Surrogate-model predictions

Compound & Method & Work per unit area to separate the interface into two free surfaces [J/m^2] \\
\hline
SmRh (110) [Pm-3m] with a Gd2BiO2 (101) [I4/mmm] overlayer & estimated r2SCAN+rVV10 & 1.62 \\